{"formula": "amorphous Mg₀.₆₄Si₀.₂P₀.₀₉La₀.₀₇Ox", "xc": "ML-r²SCAN", "remark": "a learned potential made the glass", "static dielectric constant": 9.5}
{"formula": "melt-quenched amorphous Ti0.92W0.08O2.08", "xc": "ML-r²SCAN", "remark": "a learned potential made the glass", "static dielectric constant": 30.2}
{"formula": "melt-quenched amorphous hafnium aluminum barium oxynitride (Al/(Hf+Al+Ba) = 0.37, Ba/(Hf+Al+Ba) = 0.17, N/(N+O) = 0.49)", "xc": "ML-r²SCAN", "remark": "a learned potential made the glass", "static dielectric constant": 15.8}
{"formula": "melt-quenched amorphous Sn0.92Hf0.08Ox", "xc": "ML-r²SCAN", "remark": "a learned potential made the glass", "static dielectric constant": 15.0}
{"formula": "melt-quenched amorphous Al0.44Zr0.25Ti0.19Hf0.12O1.78", "xc": "ML-r²SCAN", "remark": "a learned potential made the glass", "static dielectric constant": 16.8}
{"formula": "melt-quenched amorphous Ga0.72Sn0.21Si0.07O1.64", "xc": "ML-r²SCAN", "remark": "a learned potential made the glass", "static dielectric constant": 11.6}
{"formula": "amorphous B69Si31 oxynitride with 35% N", "xc": "ML-r²SCAN", "remark": "a learned potential made the glass", "static dielectric constant": 4.29}
{"formula": "melt-quenched amorphous silicon-nitrogen-hydrogen (38 at.% Si, 41 at.% N and 21 at.% H, mass density 2.465 g cm⁻³)", "xc": "ML-r²SCAN", "remark": "a learned potential made the glass", "static dielectric constant": 7.16}
{"formula": "melt-quenched amorphous Zr0.5Al0.36Hf0.14O1.82", "xc": "ML-r²SCAN", "remark": "a learned potential made the glass", "static dielectric constant": 17.9}
{"formula": "melt-quenched amorphous Nb0.86Ta0.14Ox", "xc": "ML-r²SCAN", "remark": "a learned potential made the glass", "static dielectric constant": 23.9}
{"formula": "melt-quenched amorphous Ti0.6Ba0.26Zr0.14O1.74", "xc": "ML-r²SCAN", "remark": "a learned potential made the glass", "static dielectric constant": 21.0}
{"formula": "amorphous W66Na17Ni17 oxide", "xc": "ML-r²SCAN", "remark": "a learned potential made the glass", "static dielectric constant": 9.9}